Surrogate-model predictions

crystal & space group & system & theory & result \\
\hline
monoclinic O$_{2}$Zr & P2$_{1}$/c & Mg$_{\mathrm{Zr}}$–K$_{\mathrm{Zr}}$ & estimated HSE06 hybrid DFT & binding energy (positive if they attract) (K_Zr(0) + Mg_Zr(0) → K_Zr–Mg_Zr(0)) 1.65 eV \\
h-BN & - & Ge$_{\mathrm{B}}$–B$_{\mathrm{N}}$ & ML-predicted HSE06 hybrid DFT & binding energy (positive if they attract) (between neutral defects) 2.73 eV \\